Q: What does ML-r2SCAN+rVV10 give for a neutral vacancy on the Te sublattice in SrMgTe2 (Pnma) (Te-rich)?
A: The ΔE_f is 3.56 eV.